Estimated by a model fitted to DFT

{"formula": "HfO2", "sg": "Pca21, No. 29", "case": "C_Hf-Ta_Hf complex", "xc": "estimated HSE06", "association energy (> 0 is attractive) for (C_Hf–Ta_Hf)^4- formed from C_Hf^4- + Ta_Hf^0 [eV]": 1.01}
{"formula": "3C-SiC", "sg": "F-43m, No. 216", "case": "Be_Si-Ga_Si complex", "xc": "ML-predicted HSE06", "remark": "shallow levels aren't counted", "(0/-) defect level above the top of the valence band [eV]": 0.37}
{"formula": "ZnGaInO4", "sg": "P2/m, No. 10", "case": "Va_In-Va_Zn complex, an ordered alloy", "xc": "ML-estimated HSE06", "association energy (> 0 is attractive) for (Va_In–Va_Zn)^0 formed from Va_In^0 + Va_Zn^0 [eV]": 1.17}
{"formula": "rutile SnO2", "case": "Te_O-Va_Sn complex", "xc": "ML-estimated HSE06", "remark": "shallow levels aren't counted", "(3+/2+) defect level above the top of the valence band [eV]": 1.12}
{"formula": "GaP", "case": "bromine interstitial migration, charge state -1", "xc": "surrogate r2SCAN", "migration barrier [eV]": 0.92}
{"formula": "zinc-blende InP", "sg": "F-43m", "case": "F on P's site next to a vacancy of P", "xc": "ML-predicted HSE06", "remark": "shallow levels aren't counted", "(2+/+) defect level above the top of the valence band [eV]": 0.49}
{"formula": "monoclinic ZrO2", "case": "B_Zr-La_Zr complex", "xc": "estimated HSE06", "remark": "shallow levels aren't counted", "(-/2-) defect level above the top of the valence band [eV]": 1.54}
{"formula": "diamond cubic Si", "sg": "Fd-3m", "case": "Cl on Si's site next to Zn on Si's site", "xc": "estimated HSE06", "association energy (> 0 is attractive) for neutral pair from neutral constituents [eV]": 3.49}
{"formula": "beta-Ga2O3", "sg": "C2/m, No. 12", "case": "C_i-O_i complex", "xc": "ML-HSE06", "remark": "shallow levels aren't counted", "(-/2-) defect level above the top of the valence band [eV]": 4.16}
{"formula": "cubic BAs", "sg": "F-43m, No. 216", "case": "Se_As-Cu_i complex", "xc": "ML-estimated HSE06", "association energy (> 0 is attractive) for (Se_As–Cu_i)^2+ formed from Se_As^+ + Cu_i^+ [eV]": -0.48}
{"formula": "orthorhombic YF3", "case": "tungsten interstitial migration, charge state +6", "xc": "estimated r2SCAN", "migration barrier [eV]": 2.66}
{"formula": "GaAs", "case": "Si_Ga-Na_i complex", "xc": "ML-HSE06", "association energy (> 0 is attractive) for (Si_Ga–Na_i)^2+ formed from Si_Ga^+ + Na_i^+ [eV]": -0.37}
{"formula": "hafnon (HfSiO4)", "case": "N_O-Sr_Hf complex", "xc": "ML-estimated HSE06", "association energy (> 0 is attractive) for Fermi energy at the valence band edge [eV]": 1.45}
{"formula": "ZrHfO4", "sg": "Pc, No. 7", "case": "Ta_Zr-F_i complex, an ordered alloy", "xc": "ML-estimated HSE06", "remark": "shallow levels aren't counted", "(-/2-) defect level above the top of the valence band [eV]": 5.1}
{"formula": "wurtzite AlN", "sg": "P63mc", "case": "Se on N's site next to Si on N's site", "xc": "ML-HSE06", "association energy (> 0 is attractive) for Fermi energy at the valence band edge [eV]": -1.23}
{"formula": "wurtzite GaN", "sg": "P63mc", "case": "Ge on Ga's site next to interstitial Li", "xc": "ML-predicted HSE06", "association energy (> 0 is attractive) for neutral pair from neutral constituents [eV]": -0.47}